Values estimated by a neural network for known or invented materials (not simulated directly)

Task: estimate the ML-r2SCAN+rVV10 result for amorphous aluminum lanthanum hafnium oxide (Al0.78La0.13Hf0.09O1.545) (remark: a learned potential made the glass).
Answer: E 134 GPa